1. MnTm5 (R-3c), (01-12) surface: ML-r2SCAN meta-GGA vacuum work function 3.2 eV
2. Sc$_{5}$Co$_{2}$Ni$_{9}$Au(110) surface (I4mm): ML-r2SCAN meta-GGA vacuum work function 3.9 eV